Machine-learning estimates, not calculations

- P6/mmm BaAg5(10-10) on P63/mmc NiSb(0001): ML-predicted r²SCAN+rVV10 work of separation 2.21 J/m^2
- V3Sb (110) [Pm-3n]/ZnP2 (001) [P43212] junction: ML-predicted r²SCAN+rVV10 (remark: this method failed a lab check: work of separation) work of separation 3.65 J/m^2
- ScAl3 (110) [Pm-3m]/YB2 (10-11) [P6/mmm] junction: ML-predicted r²SCAN+rVV10 work of separation 2.34 J/m^2
- P63/mmc Mg(0001) on Fm-3m ZrB12(111): ML-predicted r²SCAN+rVV10 work of separation 4.11 J/m^2